These notes report only estimates from a machine-learned model of what the named methods would give, not calculations or measurements. Some random noise has been added.

The ML-r²SCAN prediction for the relaxed work of separation (impurity left on the energetically preferred surface) of V-terminated VB<sub>2</sub> (0001) (aluminium diboride structure) coated with Tl (0001), with 4.3 atoms of B per square nanometre at the boundary (remark: not checked against measurements) is 1.74 J m⁻².
The ML-HSE result for the complex binding energy for neutral defects (positive = bound) of the Clᵢ–Pdᵢ complex in zinc-blende silicon carbide is 2.2 eV.
The ML-HSE data give the pair binding energy (neutral charge states, negative if unbound) for a pair of adjacent defects in ML WSe<sub>2</sub> comprising the Mn adatom and a single Pd adatom as 1.7 eV.
The ML-r²SCAN prediction for the relaxed adhesion energy (work per area to split the interface, minimized over which surface keeps the impurity) of HfO<sub>2</sub> (101) (tetragonal zirconia structure) covered first with Mn at a dose of 8.9e14 cm^-2 and then with Os (0001) (remark: not checked against measurements) is about 2.3 J m⁻².
Next is a vacancy–S defect pair (V_{O}–S_{i}) in ordered Hf0.5Zr0.5O2 (No. 7, ordered mixed crystal), where ML-HSE puts the binding energy E_b (positive = bound) for neutral pair from neutral constituents at 7.42 eV.
Going by ML-r²SCAN, the segregation energy (final minus initial energy as the dopant leaves the semiconductor interior for the best interface site) for the ScB<sub>2</sub>/SiGe (001) heterointerface hosting interstitial Sc (remark: an idealized interface) should be -1.8 eV.
Result for Na on Ge's site next to vanadium on Ge's site in zinc-blende SiGe (F-43m, an ordered alloy), ML-HSE level, binding energy Eb (neutral pair from neutral constituents, > 0 is attractive): 1.6 eV.
Entry for Al on La's site next to interstitial Co in hexagonal La2O3 (P-3m1): ML-HSE binding energy (positive if they attract) (between neutral defects) = 1.69 eV.
The ML-r²SCAN number for the segregation energy (energy change on moving the dopant from inside the semiconductor to its most stable interface site) of the Nb<sub>2</sub>O<sub>5</sub>/Si (001) heterointerface hosting substitutional N (remark: an idealized interface; a learned potential made the glass) is -2.5 eV.
ML-r²SCAN predicts the minimum segregation energy (interface minus semiconductor interior, at the most favourable site) for an interstitial Mn atom at the Si (110) face beneath a layer of PdSi (remark: an idealized interface) to be -1.3 eV.
If you need the dopant segregation energy (best interface site relative to the semiconductor interior, negative if the interface is preferred) for the WIr/SiGe (001) heterointerface hosting an extra F atom between lattice sites (remark: an idealized interface), ML-r²SCAN gives -1.27 eV.
Note that the ML-r²SCAN segregation energy (best interface site versus semiconductor bulk, negative values favour pile-up) for a single Al interstitial in the interfacial region of Ta<sub>0.9</sub>Nb<sub>0.1</sub>O<sub>2.5</sub>/Si (001) (remark: an idealized interface; a learned potential made the glass) is about -4.4 eV.
For a single Cr interstitial where Sb meets Si (001) (remark: an idealized interface), the dopant segregation energy (best interface site relative to the semiconductor interior, negative if the interface is preferred) at the ML-r²SCAN level of theory is -0.49 eV.
